1. amorphous Zr48Ni34Ti18 oxide: ML-r2SCAN (remark: a learned potential made the glass) static dielectric constant 21.8
2. amorphous Si16Te15.3Ti2O66.7: ML-r2SCAN (remark: a learned potential made the glass) static dielectric constant 10.4
3. amorphous Al55Zr38La7 oxide: ML-r2SCAN (remark: a learned potential made the glass) static dielectric constant 15.6
4. amorphous Si86Y7La7 oxide: ML-r2SCAN (remark: a learned potential made the glass) static dielectric constant 5.54
5. amorphous Al36.3Y6.9O40.9N15.9: ML-r2SCAN (remark: a learned potential made the glass) static dielectric constant 10.9
6. amorphous germanium-tellurium-selenium (26 at.% Ge, 43 at.% Te and 31 at.% Se): ML-r2SCAN (remark: a learned potential made the glass) static dielectric constant 16.1
7. amorphous Zn16.1Zr12.2Ti7.8Al3.1O60.8: ML-r2SCAN (remark: a learned potential made the glass) static dielectric constant 19.7
8. amorphous Al22.3Si10.6Ca6.3O60.9: ML-r2SCAN (remark: a learned potential made the glass) static dielectric constant 7.6
9. amorphous Sn14Zn13.6In10.4Ga2O60.1: ML-r2SCAN (remark: a learned potential made the glass) static dielectric constant 14.9
10. amorphous silver-germanium-antimony-selenium (26 at.% Ag, 19 at.% Ge, 14 at.% Sb and 41 at.% Se): ML-r2SCAN (remark: a learned potential made the glass) static dielectric constant 23.7
11. amorphous Zr27Al7.6O65.4: ML-r2SCAN (remark: a learned potential made the glass) static dielectric constant 20.8
12. amorphous copper-silicon-boron-hydrogen (13 at.% Cu, 29 at.% Si, 31 at.% B and 27 at.% H, 1.733 g/cc): ML-r2SCAN (remark: a learned potential made the glass) static dielectric constant 11.5
13. amorphous Al72Si20Hf8 oxide: ML-r2SCAN (remark: a learned potential made the glass) static dielectric constant 8.3
14. amorphous germanium-tellurium-selenium (31 at.% Ge, 43 at.% Te and 26 at.% Se): ML-r2SCAN (remark: a learned potential made the glass) static dielectric constant 17.5
15. amorphous Ta92Ba8 oxide: ML-r2SCAN (remark: a learned potential made the glass) static dielectric constant 18.9
16. amorphous Si20.3Al11.8Ca4.8O63.1: ML-r2SCAN (remark: a learned potential made the glass) static dielectric constant 5.99
17. amorphous Ta17.3La9.6Ti5.1O67.9: ML-r2SCAN (remark: a learned potential made the glass) static dielectric constant 21.3
18. amorphous Hf79Si17Al4 oxide: ML-r2SCAN (remark: a learned potential made the glass) static dielectric constant 15.3
19. amorphous Ti24Ga21Te30Se25: ML-r2SCAN (remark: a learned potential made the glass) static dielectric constant 18.7
20. amorphous Hf18.6Al12Si8.1O41.1N20.2: ML-r2SCAN (remark: a learned potential made the glass) static dielectric constant 14.6
21. amorphous Hf22.4Si8.1Al3.4O66.1: ML-r2SCAN (remark: a learned potential made the glass) static dielectric constant 13.3
22. amorphous P60Si40 oxide: ML-r2SCAN (remark: a learned potential made the glass) static dielectric constant 4.53
23. amorphous BN:H (52 at.% B, 24 at.% N and 24 at.% H, 2.744 g/cc): ML-r2SCAN (remark: a learned potential made the glass) static dielectric constant 9.9
24. amorphous As21Te67Se12: ML-r2SCAN (remark: a learned potential made the glass) static dielectric constant 28.8